{"compound": "Ba2Ag3SnSeS2", "space_group": "Pmmn", "method": "ML-DFT-HSE06", "estimated bandgap energy [eV]": 0.0}